Machine-learned estimates follow: all values approximate what the named method would give, and none is a calculation or measurement. Some random noise has been added.

Note that the estimated HSE06 defect-defect binding energy for rutile SnO2 containing interstitial F and Ca substituting for Sn as nearest neighbours (remark: all defects neutral) is 1.3 eV.
Applied to the C-on-Se substitution and B at a site normally held by Mo on neighbouring sites in monolayer MoSe2, estimated HSE06 gives the neutral complex binding energy as 1.6 eV.
The estimated HSE06 value of the defect-pair binding energy (all species neutral, positive for attraction) for one Ag atom in place of a host Ga atom immediately neighbouring a vacant Ga site in InGaZnO4 is about 1.1 eV.
Density functional theory with estimated HSE06 puts the pair binding energy (neutral charge states, negative if unbound) for one Si atom in place of a host As atom and one C atom in place of a host As atom on neighbouring sites in zinc-blende AlAs at -0.2 eV.
What does estimated HSE06 give for the defect-pair binding energy of Zn on the Mo sublattice and a single Pd atom replacing Mo in adjacent positions in the monolayer MoS2 lattice (remark: all defects neutral)? 0.93 eV.
Within estimated HSE06, the pair stabilization energy (energy saved by combining two neutral defects into a neutral complex) for the nearest-neighbour pair of a single H atom replacing O and Zr at an interstitial site in SiO2 (P3221) comes to 2.28 eV.
For the defect binding energy (pair and separate parts all uncharged, positive means bound) of one N atom in place of a host Se atom with an interstitial Cu atom as its nearest neighbour in bulk 2H-WSe2, estimated HSE06 yields 2.1 eV.
This section concerns InGaAs2 (P-4m2) with the Ti_i defect sitting right next to the Ru_In substitutional defect, whose pair binding strength (energy by which the neutral pair lies below its separate neutral constituents) in estimated HSE06 is 1.3 eV.
Using estimated HSE06, we find that the pairing energy (isolated neutral defects minus neutral pair, positive if bound) for one W atom adsorbed on the sheet immediately neighbouring Ca at a site normally held by Mo in monolayer MoS2 is 2.0 eV.
The entry for θ-Al2O3 with Sc at an interstitial site sitting right next to a single Mo interstitial (remark: all defects neutral) records the estimated HSE06 binding energy as 1.2 eV.
The estimated HSE06 prediction for the neutral-state binding energy of one Mn atom in place of a host Si atom paired with the H interstitial at nearest-neighbour distance in Si2N2O is 4.40 eV.
